| formula | symmetry | case | method | remark | result |
|---|---|---|---|---|---|
| Ga<sub>5</sub>Ti | #10 | - | ML-r2SCAN | - | plasma energy ħω_p 4.95 eV |
| (10-10) SrLa<sub>3</sub>Al<sub>6</sub>Th<sub>2</sub>O<sub>18</sub> surface | #150 | - | ML-r2SCAN+U | - | work function 3.05 eV |
| Al2SiTe | I-42d | Mg on Al's site | an ML model of the study of a defect (r2SCAN, against HSE06's band edges) | further charges may be stable | energy of formation of the defect with the Fermi energy at the gap centre, in the growth limit that favours it 1.51 eV |
| Rb<sub>4</sub>Ta<sub>3</sub>NbO<sub>12</sub> | #12 | - | ML-HSE06 | - | estimated band gap 3.85 eV |
| (10-1) GaNbO<sub>4</sub> surface | #12 | from the bulk band edges | ML-r2SCAN+U | - | ionisation energy 7.58 eV |
| (100) CsNi<sub>2</sub>As<sub>2</sub> surface | #118 | - | an ML model of the study of adsorption in HSE06+D4 (starting from r2SCAN's structures) | - | OH adsorption energy (HSE06+D4) -0.55 eV |
| InSnSb | #119 | - | ML-r2SCAN | - | bulk elastic modulus 41.3 GPa |
| Cd/a-ZrO<sub>2</sub> stack | - | - | ML-r2SCAN | a learned potential made the glass; this method failed a lab check | WF_eff 3.86 eV |
| (041) La<sub>5</sub>Si<sub>2</sub>C<sub>2</sub> surface | #55 | - | ML-PBEsol | - | work function 2.70 eV |
| Au3Sn | Pmmn | neutral Au vacancy, Au-rich | ML-r2SCAN | - | ΔE<sub>f</sub> 0.11 eV |
| ReTi on amorphous SiO2 | - | - | ML-r2SCAN | a learned potential made the glass; this method failed a lab check | WF_eff 3.80 eV |
| Hf<sub>2</sub>ZrN<sub>4</sub> | #122 | hafnium vacancy migration, ion charge: 2, path: the easiest | ML-r2SCAN on a learned potential's paths | - | migration barrier 2.75 eV |